Machine-learning estimates, not calculations

| crystal | space group | case | method | remark | result |
|---|---|---|---|---|---|
| bixbyite In2O3 | Ia-3 | W_In substitutional defect with an extra Cu atom between lattice sites as its nearest neighbour | estimated HSE06 | shallow levels aren't counted | energy of the +3/+2 transition below the conduction band bottom 0.27 eV |
| α-quartz SiO2 | - | Sr on the Si sublattice with substitutional P on the O site as its nearest neighbour | ML-HSE06 | shallow levels aren't counted | E_C − ε(-2/-3) 1.65 eV |
| monoclinic HfO2 | - | complex of an As atom occupying an O site and a Nb_Hf substitution | surrogate HSE06 | shallow levels aren't counted | +6/+4 thermodynamic level below the CBM 4.28 eV |
| Si | - | vanadium interstitial defect next to a cobalt interstitial defect | ML-estimated HSE06 hybrid DFT | shallow levels aren't counted | (0/+) CTL below the CBM 0.39 eV |
| GaN (gallium nitride) | - | vanadium in an interstitial position adjacent to an oxygen-for-nitrogen substitution | ML-estimated HSE | shallow levels aren't counted | (2+/+) level's depth below the conduction band minimum 0.98 eV |
| AlN | - | nitrogen vacancy neighboring vanadium at an interstitial site | surrogate HSE06 | shallow levels aren't counted | transition level below conduction band (+4/+3) 4.76 eV |
| anatase TiO2 | I41/amd | single Co interstitial adjacent to a single Fe atom replacing Ti | ML-predicted HSE06 | shallow levels aren't counted | ε(+3/+2) measured down from the conduction band edge 2.39 eV |
| hexagonal La2O3 | P-3m1 | Ag on La's site next to Sr on La's site | estimated HSE06 | shallow levels aren't counted | transition level below conduction band (0/-1) 4.46 eV |
| Hf0.5Zr0.5O2 in hafnia's polar orthorhombic form, with Hf and Zr in alternate (001) planes | - | complex of a La_Zr substitution and Sc on the Hf site | ML-estimated HSE06 | shallow levels aren't counted | transition level below conduction band (+1/0) 4.93 eV |
| 4H-SiC | - | In atom occupying a C site next to N substituting for C | ML-predicted HSE06 | shallow levels aren't counted | E_C − ε(+1/0) 1.99 eV |
| bulk 2H-WS2 | - | Hf substituting for W as a nearest neighbour of the Al_W substitutional defect | ML-HSE06 | shallow levels aren't counted | ε(-1/-2) measured down from the conduction band edge 1.02 eV |
| zinc-blende InP | F-43m | complex of Ga occupying one In site and the Co_i defect at nearest-neighbour separation | ML-predicted HSE06 | shallow levels aren't counted | +2/+1 level below the conduction band minimum 1.05 eV |
| monoclinic ZrO2 | - | Sr occupying one Zr site paired with the In_Zr substitutional defect at nearest-neighbour distance | estimated HSE06 | shallow levels aren't counted | charge transition level (-1/-3) below the conduction band minimum 3.46 eV |